Estimates, from a fitted model

Table. ML-estimated band gap [eV].
DyBeAsO = 2.0
Sb$_{1.8}$Cu$_{0.2}$S$_{3}$ = 1.3
tetragonal BeH$_{8}$SF$_{8}$ (I$\bar{4}$c2, tetragonal) = 7.5
orthorhombic BaCuPrSe$_{3}$ (Pnma, orthorhombic) = 1.9
orthorhombic BaHg$_{0.5}$Be$_{0.5}$S$_{2}$ (Pmc2$_{1}$, orthorhombic) = 2.6
Sc$_{12}$Cd$_{3}$In$_{2}$As$_{12}$S$_{6}$ = 0.9
monoclinic Sr$_{2}$Cu$_{0.9}$Zn$_{0.1}$SeO$_{6}$ (C2/m, monoclinic) = 2.7
MgMnTlFeSe$_{4}$ = 1.3
CsPrTe$_{2}$ = 2.3
Zn$_{1.92}$Mg$_{0.08}$As$_{2}$O$_{7}$ = 4.4
Mo0.82W0.18Se1.8S0.2 = 1.6
VSeS = 0.48
Sn$_{3}$N$_{2}$ (tin(II) nitride) = 0.76
GdScSe$_{3}$ = 1.2
AsInS$_{3}$ = 2.0
Rb$_{2}$Tb$_{2}$Sb$_{2}$S$_{9}$ = 2.1
Li$_{0.2}$Be$_{0.2}$Cd$_{0.8}$P$_{2}$ = 1.7
Ge3As2 = 0.78
CsZn4Al5Te12 = 2.4
KSr$_{0.8}$Cd$_{0.2}$CO$_{3}$F = 5.7
HfF0.02O1.98 = 5.9
hexagonal In$_{2}$S$_{2.76}$Te$_{0.24}$ (P6$_{1}$, hexagonal) = 2.1
CsPb0.29Ge0.71Br3 = 2.2
V$_{2}$Pb$_{3}$BaSe$_{6}$O$_{21}$ = 3.0